{"formula": "Ge2Si3Se5", "sg": "Pnma", "xc": "ML-r2SCAN+rVV10 shifted to the HSE06 gap", "real part of the refractive index for E ∥ c at 589 nm": 3.59}